SnCo2S in P63/mmc, hexagonal; ML-r2SCAN+rVV10; E_form: -0.17 eV/atom
C12H12Cl4Au2N6 in C2/c, monoclinic, (1 1 -1)-oriented surface, from the bulk band edges; ML-r2SCAN+rVV10; ionisation energy: 6.61 eV
NbNi3/SiGe (100) stack; ML-r2SCAN with HSE06 band edges (remark: this method failed a lab check); Φ_Bn: 0.65 eV
TaRbO3 in Fd-3m, cubic; ML-r2SCAN meta-GGA; shear modulus G: 90 GPa
melt-quenched amorphous Hf0.65Ga0.15Zn0.14W0.06O1.845; ML-r2SCAN with HSE06's shift (remark: a learned potential made the glass; this method failed a lab check); estimated band gap energy by the Tauc method: 4.46 eV
amorphous Ge8As3Se55Te34; ML-r2SCAN+D3 (remark: a learned potential made the glass); estimated E_gap (excl. tail states): 1.21 eV
Br in the Au matrix (T = 550 K); ML-r2SCAN meta-GGA; grain boundary segregation free energy: -0.57 eV
CaCuS2 in C2/m, monoclinic; ML-r2SCAN meta-GGA (remark: without LO-TO splitting); highest phonon wavenumber at q = 0 (without LO–TO splitting): 344 1/cm
amorphous Sc64Hf23P13 oxide; ML-r2SCAN+rVV10 (remark: a learned potential made the glass); material density: 5.06 g cm⁻³
Sn2BaO3 in Pnn2, orthorhombic; ML-r2SCAN meta-GGA; effective hole mass: 0.79 m_e
YCu2/GaAs (110) stack; ML-r2SCAN with HSE06 band edges (remark: this method failed a lab check); Φ_Bn: 0.48 eV
Ca4Na3Te4S3 in I41/amd, tetragonal; ML-HSE06 hybrid DFT; estimated band-gap energy: 0.00 eV
SnAu2RaS4 in I222, orthorhombic; ML-HSE06 hybrid DFT; optical dielectric constant: 5.66
AcSmO2S in P1, triclinic; ML-r2SCAN meta-GGA; high-frequency dielectric constant ε_∞ (r2SCAN): 4.61
Lu3W/a-ZrO2; ML-r2SCAN meta-GGA (remark: a learned potential made the glass); unrelaxed W_ad: 4.48 J m⁻²
In0.375Al0.625As0.75Sb0.25/InAlAs (In fraction 0.625) heterojunction, (001) orientation, at the in-plane lattice constant of GaSb; ML-HSE06 with spin–orbit coupling (remark: this method failed a lab check); VBO (In0.375Al0.625As0.75Sb0.25 − In0.625Al0.375As): 0.12 eV